Predictions of a model fitted to DFT

According to ML-DFT-r2SCAN, AgNiSrBaN in R3m has a width of hyperbolic range of 0.000 eV.

According to ML-r2SCAN+rVV10, InCa₂Sb in Cmcm has a width of hyperbolic range of 0.549 eV.

At the ML-DFT-r2SCAN level, Rh₂HgSnAg₂Mg₁₀ in Cmcm shows a width of hyperbolic range of 0.000 eV.

At the ML-DFT-r2SCAN level, Ni₂AgGe₃Ir₆C₃ in P4/mmm shows a width of hyperbolic range of 0.000 eV.

At the ML-DFT-r2SCAN level, Ni₂MnRh in P4/mmm shows a width of hyperbolic range of 0.000 eV.

According to ML-DFT-r2SCAN, Al₅MgCa₂ in Pbam has a width of hyperbolic range of 0.000 eV.

According to ML-DFT-r2SCAN, Zn₄CrPt₃Sr₂ in P-4m2 has a width of hyperbolic range of 0.000 eV.

According to ML-DFT-r2SCAN, Pd₄Mg₃As in I4/mmm has a width of hyperbolic range of 0.000 eV.

At the ML-DFT-r2SCAN level, CoSn2Si2 in P1 shows a width of hyperbolic range of 0.000 eV.

According to ML-DFT-r2SCAN, Sc4Rh2Pd in R-3m has a width of hyperbolic range of 0.000 eV.

According to ML-DFT-r2SCAN, BiAu₃Mg₄ in R-3m has a width of hyperbolic range of 0.000 eV.

According to ML-DFT-r2SCAN, LaMg4Cu6Ru6Au6 in P3m1 has a width of hyperbolic range of 0.000 eV.

According to ML-DFT-r2SCAN, Ga₂ZnIr₂NiZr₃ in Amm2 has a width of hyperbolic range of 0.000 eV.

According to ML-DFT-r2SCAN, AuBi₃N₂ in P4/mmm has a width of hyperbolic range of 0.009 eV.

According to ML-r2SCAN+rVV10, Bi₄AgCu₃Sr₂Sb₂H in Cm has a width of hyperbolic range of 0.189 eV.

At the ML-DFT-r2SCAN level, Ru₆VSb in I-4m2 shows a width of hyperbolic range of 0.000 eV.

At the ML-DFT-r2SCAN level, SnCuNiSr in P-6m2 shows a width of hyperbolic range of 0.351 eV.

At the ML-DFT-r2SCAN level, CeLaMg in I4/m shows a width of hyperbolic range of 0.000 eV.

At the ML-DFT-r2SCAN level, Sc₃N₂S in Immm shows a width of hyperbolic range of 0.134 eV.

According to ML-DFT-r2SCAN, BaThLi2Ge2 in P-3m1 has a width of hyperbolic range of 0.000 eV.

At the ML-DFT-r2SCAN level, Co₆NiGe in P-6m2 shows a width of hyperbolic range of 0.000 eV.

According to ML-DFT-r2SCAN, Hg₂Er in P6/mmm has a width of hyperbolic range of 0.000 eV.

According to ML-r2SCAN+rVV10, BiIn₃Se in P2₁/m has a width of hyperbolic range of 0.000 eV.

According to ML-DFT-r2SCAN, InRhCa₂Tc in P6₃22 has a width of hyperbolic range of 0.000 eV.